Wherever a method is named below, the value is a machine-learned estimate of what it would give, not a calculation or measurement. Some random noise has been added.

According to ML-estimated DFT-HSE06, the binding energy (positive if they attract) (between neutral defects) for a H–Cu defect pair (H_i–Cu_Zr) in monoclinic O2Zr (P21/c) equals about 4.7 eV.
The neutral-state binding energy that ML-estimated DFT-HSE06 assigns to an extra Ni atom on the monolayer in the first coordination shell of one Se atom in place of a host S atom in monolayer WS2 is 0.34 eV.
In this work, the E<sub>bind</sub> (neutral pair from neutral constituents, positive if bound) for Ca incorporated on the Ce sublattice adjacent to an O vacancy defect in ceria (CeO<sub>2</sub>) at the ML-estimated DFT-HSE06 level is about 2.86 eV.
The ML-estimated DFT-HSE06 association energy for neutral defects (positive if bound) for the Mo–Li complex (Mo<sub>Ca</sub>–Li<sub>Ca</sub>) in fluorite calcium fluoride is 7.0 eV.
With exchange and correlation described by ML-estimated DFT-HSE06, the pair binding energy (neutral defects, positive if bound) for a vacancy of C next to interstitial Fe in 4H-SiC (P63mc) is 4.7 eV.
Applied to the (W_Al–Mn_Al) defect complex in wurtzite AlN, ML-estimated DFT-HSE06 gives the pairing energy (positive = bound) for neutral defects as 0.8 eV.
Within ML-estimated DFT-HSE06, the E_bind for neutral defects (positive if bound) for the (V_Ti–S_O) defect complex in anatase titanium dioxide (I4₁/amd) comes to about 4.11 eV.
Next is Cd occupying one W site in the first coordination shell of a vacant W site in monolayer WS2, where ML-estimated DFT-HSE06 puts the neutral-state binding energy at about 1.0 eV.
Density functional theory with ML-estimated DFT-HSE06 puts the binding energy (positive if they attract) (between neutral defects) for a Ni dopant on a Sn site neighboring a Li dopant on a Sn site (Ni_{Sn}–Li_{Sn}) in rutile SnO2 (P42/mnm, No. 136) at 0.7 eV.
What does ML-estimated DFT-HSE06 give for the pairing energy (positive if bound) for neutral pair from neutral constituents of Cl on F's site next to interstitial vanadium in CaF2 (Fm-3m)? 0.0 eV.
